## glassy Al2O3-TiO2-Nb2O5 (37.9 mol% Al2O3 and 13.6 mol% Nb2O5, balance TiO2)
ML-r2SCAN with HSE06's shift results
remark: a learned potential made the glass; this method failed a lab check
predicted Tauc gap: 4.23 eV

## glassy S82Ge10Sb8
ML-r2SCAN with HSE06's shift results
remark: a learned potential made the glass; this method failed a lab check
predicted Tauc gap: 2.19 eV

## amorphous Si55Ni45 oxide
ML-r2SCAN with HSE06's shift results
remark: a learned potential made the glass; this method failed a lab check
predicted Tauc gap: 4.96 eV

## amorphous Si42B34Ni12Al12 oxide
ML-r2SCAN with HSE06's shift results
remark: a learned potential made the glass; this method failed a lab check
predicted Tauc gap: 5.68 eV

## amorphous Ag8As6Si6S80
ML-r2SCAN with HSE06's shift results
remark: a learned potential made the glass; this method failed a lab check
predicted Tauc gap: 1.71 eV

## amorphous Al41Cu41Si18 oxide
ML-r2SCAN with HSE06's shift results
remark: a learned potential made the glass; this method failed a lab check
predicted Tauc gap: 4.12 eV

## glassy Y2O3-doped HfO2 (14.3 mol% Y2O3)
ML-r2SCAN with HSE06's shift results
remark: a learned potential made the glass; this method failed a lab check
predicted Tauc gap: 5.50 eV

## glassy MgO-Al2O3-La2O3 (26.2 mol% Al2O3 and 8.1 mol% La2O3, balance MgO)
ML-r2SCAN with HSE06's shift results
remark: a learned potential made the glass; this method failed a lab check
predicted Tauc gap: 5.43 eV